All values below are estimates from a machine-learned model of what the named method would give, not calculations or measurements. Some random noise has been added.

The table lists the estimated r2SCAN segregation energy (energy change on moving the dopant from inside the semiconductor to its most stable interface site) for the cobalt disilicide (fluorite type)/germanium (111) interface with an interstitial aluminum atom (remark: an idealized interface) as -1.5 eV.
Note on the manganese interstitial where YPb2 meets silicon (111) (remark: an idealized interface): segregation energy (best interface site versus semiconductor bulk, negative values favour pile-up) with estimated r2SCAN is -1.3 eV.
Modelling an interstitial hydrogen atom located at the germanium (100)/CaGe (CrB type) boundary (remark: an idealized interface) with estimated r2SCAN, one finds that the best-site segregation energy is -2.1 eV.
Within estimated r2SCAN, the interfacial segregation energy (energy at the preferred interface site, taking the semiconductor interior as zero) for one scandium atom in an interstitial position at the interface of germanium (110) with an overlayer of tantalum digermanide (remark: an idealized interface) comes to -3.05 eV.
Evaluating the segregation energy for substitutional bismuth on the Ge site at an interface site in the thallium/germanium (111) stack (remark: an idealized interface) with estimated r2SCAN gives -1.3 eV.
